Calculated results with some random noise added

According to approximate HSE06 hybrid DFT, Cl on O's site next to interstitial H in monoclinic ZrO2 (P21/c) has an E(0/-) - E_VBM of 5.23 eV.